Estimated by a model fitted to DFT

Compound  Space group  Case  Method  Remark  Result
α-quartz SiO2  P3221  Sn_Si-K_i complex  surrogate HSE06  -  association energy for Sn_Si(0) + K_i(+1) → Sn_Si–K_i(+1) 0.22 eV
monoclinic HfO2  -  B on the Hf sublattice and substitutional Fe on the Hf site side by side  surrogate HSE06  -  binding energy for B_Hf(-1) + Fe_Hf(0) → B_Hf–Fe_Hf(-1) 0.48 eV
beta-Si3N4  P63/m  first-neighbour pair formed by interstitial H and Zn on the Si sublattice  ML-predicted HSE06  shallow levels aren't counted  distance of the -1/-3 level below the conduction band 0.98 eV
wurtzite GaN  -  one K atom in an interstitial position next to one As atom in place of a host N atom  surrogate HSE06  -  binding energy for E_F pinned at mid-gap 0.19 eV
HfZrO4  Pc  F on O's site next to K on Hf's site, an ordered alloy  surrogate HSE06  shallow levels aren't counted  thermodynamic +2/+1 level above the valence band 0.81 eV
wurtzite AlN  P63mc  C atom occupying a N site paired with Fe in place of one Al atom  surrogate HSE06  -  binding energy when E_F lies at mid-gap 0.36 eV
β-SiC  -  complex of a Be_C substitution and a germanium atom occupying a silicon site  ML-estimated HSE06  -  defect-pair binding energy for Be_C(-1) + Ge_Si(0) → Be_C–Ge_Si(-1) 0.3 eV
alpha-Al2O3  R-3c  La on Al's site next to Li on Al's site  ML-HSE06  -  binding energy associated with La_Al(0) + Li_Al(+1) → La_Al–Li_Al(+1) 1.62 eV
hafnon, HfSiO4  -  substitutional Sr on the Hf site paired with Ge on the Si sublattice at nearest-neighbour distance  ML-estimated HSE06  shallow levels aren't counted  ε(+2/+1) referenced to the valence band edge 0.05 eV
monoclinic Ga2O3  -  As at a Ga site paired with a Ge_Ga substitution  ML-predicted HSE06  shallow levels aren't counted  +3/+1 level, VBM-referenced 2.54 eV
BAs  F-43m  Ca on the B site paired with a B vacancy, q = -4, zinc-blende  ML-estimated r2SCAN  -  migration barrier 3.85 eV
ZnSe  F-43m  interstitial Mn diffusion, zinc-blende, charge 0  estimated r2SCAN  -  long-range migration barrier 0.49 eV
anatase TiO2  I41/amd  substitutional Zr on the Ti sublattice next to a C atom at an interstitial site  ML-estimated HSE06  -  charge-conserving binding energy for Zr_Ti(0) + C_i(+2) → Zr_Ti–C_i(+2) 0.1 eV
zinc-blende ZnTe  -  Ga on interstitial sites in the +3 charge state  ML-estimated r2SCAN  -  rate-limiting migration barrier 0.99 eV
monoclinic ZrO2  P21/c  Mg on Zr's site next to Zn on Zr's site  estimated HSE06  shallow levels aren't counted  position of the -2/-4 level above the VBM 2.07 eV
diamond cubic Si  Fd-3m  Sr on Si's site next to interstitial vanadium (V, which isn't a vacancy)  estimated HSE  shallow levels aren't counted  transition level above valence band (+2/+1) 0.17 eV